A fitted model's guesses for real and hypothetical materials.

[ML-DFT-r2SCAN] Fe1 Ni15 V6 Zn2 in Pbam: bare plasma frequency ω_pl = 2.15 eV